* Ac6La4Hg10S5 (space group P21/m): ML-r2SCAN+rVV10 K0 59 GPa
* lithium cobalt titanium oxide (Li4CoTiO6) (space group C2, #5): ML-r2SCAN+U and HSE06 static k value 20.1